Machine-learning estimates, not calculations

Task: estimate the ML-estimated r2SCAN+rVV10 result for the LaPd$_{3}$(111)/Ni$_{2}$Ge(001) interface.
Answer: separation work 3 J m⁻²

Q: What does ML-estimated r2SCAN+rVV10 give for the In(110)/Al$_{4}$C$_{3}$(0001) interface (remark: this method failed a lab check: work of separation)?
A: The separation work is 0.6 J m⁻².

Task: estimate the ML-estimated r2SCAN+rVV10 result for Pnma SrZrO3(001) on R3m CsGeI3(11-20).
Answer: separation work 0.9 J m⁻²

Task: estimate the ML-estimated r2SCAN+rVV10 result for the CoAl(100)/La$_{2}$O$_{2}$S(01-11) interface (remark: this method failed a lab check: work of separation).
Answer: separation work 2.2 J m⁻²

Task: estimate the ML-estimated r2SCAN+rVV10 result for Pm-3m ScPd3(110) on F-43m InP(110) (remark: this method failed a lab check: work of separation).
Answer: separation work 2.5 J m⁻²

Task: estimate the ML-estimated r2SCAN+rVV10 result for the Ti$_{5}$Al$_{2}$C$_{3}$(0001)/GeF$_{2}$(100) interface (remark: this method failed a lab check: work of separation).
Answer: separation work 2.9 J m⁻²

Task: estimate the ML-estimated r2SCAN+rVV10 result for the Ti$_{3}$Al(0001)/Sb$_{2}$Te(0001) interface.
Answer: separation work 1.7 J m⁻²

Task: estimate the ML-estimated r2SCAN+rVV10 result for the hexagonal NbN(10-10)/monoclinic HfO$_{2}$(11-1) interface (remark: this method failed a lab check: work of separation).
Answer: separation work 1.3 J m⁻²

Task: estimate the ML-estimated r2SCAN+rVV10 result for the YPd$_{3}$(111)/Ta$_{5}$Ge$_{3}$(101) interface.
Answer: separation work 3.3 J m⁻²

Q: What does ML-estimated r2SCAN+rVV10 give for the Bi$_{4}$Si$_{3}$O$_{12}$(110)/BeSe(110) interface?
A: The separation work is 0.8 J m⁻².

Q: What does ML-estimated r2SCAN+rVV10 give for the YMg(100)/Nd$_{2}$O$_{3}$(01-11) interface (remark: this method failed a lab check: work of separation)?
A: The separation work is 1.5 J m⁻².

Q: What does ML-estimated r2SCAN+rVV10 give for the Ba$_{2}$ZrS$_{4}$(001)/Hf$_{2}$N$_{2}$S(01-11) interface?
A: The separation work is 0.6 J m⁻².